{"compound": "In2GeSe", "space_group": "I-42d", "system": "neutral In vacancy, In-rich", "method": "ML-r²SCAN+rVV10", "defect formation enthalpy ΔHf [eV]": 2.35}
{"compound": "amorphous Nb0.5Zr0.5O1.37N0.59 on 4H-SiC", "method": "ML-r²SCAN with hybrid band edges", "remark": "a learned potential made the glass; this method failed a lab check", "electron barrier from 4H-SiC into Nb₀.₅Zr₀.₅O₁.₃₇N₀.₅₉ [eV]": -0.81}
{"compound": "melt-quenched amorphous SbTe (atomic ratio Sb:Te = 26:74)", "method": "ML-r²SCAN+D3", "remark": "a learned potential made the glass", "energy of formation (E_form) [eV/atom]": 0.03}
{"compound": "melt-quenched amorphous GeAsSe (atomic ratio Ge:As:Se = 9:15:76)", "method": "ML-r²SCAN with HSE06's shift", "remark": "a learned potential made the glass; this method failed a lab check", "estimated Tauc band gap [eV]": 1.64}
{"compound": "low-pressure Mg₃BN₃", "system": "point defect C_N", "method": "ML-r²SCAN with HSE06 band edges", "remark": "further charges may be stable", "(-1/0) acceptor level above the valence band [eV]": 1.09}
{"compound": "Sb1 Se1", "space_group": "No. 164", "system": "antimony vacancy (v_Sb) diffusion, path: the easiest", "method": "ML-r²SCAN+rVV10 on a learned potential's paths", "diffusion energy barrier [eV]": 1.09}
{"compound": "Ag1 Se1", "space_group": "No. 225", "method": "ML-GGA-PBEsol", "electron-phonon resistivity at 300 K [μΩ cm]": 22.3}
{"compound": "Sr on InP(001)", "method": "ML-r²SCAN", "interfacial energy γ [J/m2]": -2.65}
{"compound": "Si(110) with a HfIr₃ overlayer, with segregated Er", "method": "ML-r²SCAN", "interfacial energy γ [J/m2]": -0.72}
{"compound": "As2 Cu3 Fr3", "space_group": "No. 166", "method": "ML-HSE06+D3", "estimated energy band gap [eV]": 1.85}
{"compound": "Sr2Au3MgGe4", "space_group": "P-4m2", "method": "ML-r²SCAN", "Drude plasma frequency [eV]": 4.50}
{"compound": "Al2 Ga1 P3(112) surface", "space_group": "No. 119", "method": "ML-r²SCAN", "ionization energy [eV]": 5.84}
{"compound": "CdZnTe₂(001) with a Re₃B overlayer", "method": "ML-r²SCAN with HSE06 band edges", "remark": "this method failed a lab check", "n-type SBH [eV]": 0.88}
{"compound": "CrMnSi4", "space_group": "P2", "method": "ML-r²SCAN+rVV10", "isotopically pure average lattice thermal conductivity at room temperature (r2SCAN, BTE) [W/m·K]": 18.4}
{"compound": "NbN(100)/monolayer WSi₂N₄ junction", "method": "ML-r²SCAN+rVV10", "unrelaxed interfacial cleavage energy [J/m2]": 0.57}
{"compound": "TaRu gate on amorphous SiO₂", "method": "ML-r²SCAN", "remark": "a learned potential made the glass", "work of separation with slabs frozen at the interface geometry [J/m2]": 1.72}
{"compound": "Mg1 N4 Ta2(10-17) surface", "space_group": "No. 148", "system": "from the bulk band edges", "method": "ML-HSE", "ionization energy [eV]": 5.93}
{"compound": "Nb2Te3S", "space_group": "P3m1", "method": "ML-r²SCAN+rVV10", "Drude plasma frequency [eV]": 1.42}
{"compound": "amorphous Hf39Zr23Al22Si16 oxide", "method": "ML-r²SCAN+rVV10", "remark": "a learned potential made the glass", "formation energy relative to the pure elements [eV/atom]": -3.47}
{"compound": "I4 In1 Na1 O12(010) surface", "space_group": "No. 14", "method": "ML-r²SCAN", "specific surface energy [J/m2]": 0.44}
{"compound": "Ge1 O5 Sr1 Zr1(100) surface", "space_group": "No. 15", "method": "ML-r²SCAN+rVV10", "ionization energy [eV]": 6.45}
{"compound": "Au4 Ba1 Ca3", "space_group": "No. 123", "method": "ML-r²SCAN", "formation energy per atom [eV/atom]": -0.76}
{"compound": "Nd1 Te2 Tl1", "space_group": "No. 166", "system": "temperature: 300", "method": "ML-r²SCAN+rVV10", "isotopically pure average lattice thermal conductivity at room temperature (r2SCAN, BTE) [W/m·K]": 1.23}
{"compound": "Cl3 Ir1 Te6", "space_group": "No. 31", "method": "ML-r²SCAN+rVV10", "average electron effective mass [m_e]": 0.76}
{"compound": "Al2 Ni5 O8(101) surface", "space_group": "No. 71", "method": "ML-r²SCAN+U", "specific surface energy [J/m2]": 1.75}
{"compound": "Co3 Mg2 Pd1 Sc2 Sr2", "space_group": "No. 51", "method": "ML-r²SCAN", "Drude plasma frequency [eV]": 2.22}
{"compound": "stack with a mixed oxide of beryllium (50%) and strontium (50%) between amorphous SiO₂ and amorphous HfO₂", "method": "ML-r²SCAN", "remark": "a learned potential made the glass; this method failed a lab check; the HfO2 is largely crystalline", "threshold-voltage change (ΔVTH) [V]": -0.661}
{"compound": "CaMg2 on 6H-SiC(0001)", "method": "ML-r²SCAN", "interfacial energy γ [J/m2]": 1.27}
{"compound": "Hg2Se3S", "space_group": "P21", "system": "(001) surface", "method": "ML-r²SCAN+rVV10", "specific surface energy [J/m2]": 0.29}
{"compound": "Mn3 S2 Si1(10-10) surface", "space_group": "No. 194", "method": "an ML model of the study of adsorption in HSE06+D4 (starting from r²SCAN's structures)", "CO adsorption energy (HSE06+D4) [eV]": -1.07}
{"compound": "amorphous Si0.8Sc0.2O1.9 on monolayer WS2", "method": "ML-r²SCAN with hybrid band edges", "remark": "a learned potential made the glass; this method failed a lab check", "electron barrier from WS₂ into Si₀.₈Sc₀.₂O₁.₉ [eV]": 2.55}
{"compound": "melt-quenched amorphous Si₂₄.₉Mg₁₇.₃O₃₈.₇N₁₉", "method": "an ML model of a learned potential", "volumetric mass density [g/cc]": 2.75}